Estimates, from a fitted model

Columns: ML-estimated enthalpy of formation from the elements [eV atom⁻¹]; ML-estimated elastic modulus E [gigapascals]; ML-estimated mean atomic volume [Å³]
Na3Mg2 [P42/mnm] 0.01, 13.9, 32.0
CaAl5 [P6/mmm] -0.19, 71, 20.5
PtI2 -0.16, 26.9, 32.3
Ba2Sr3Ca3Ge3C -0.50, 46.9, 31.6
Cs3SnCl7 -1.9, 13.2, 32.8
HfF2 -3.1, 123, 12.95
Mg3As -0.45, 72, 21.5
HoPt -1.2, 110, 21.2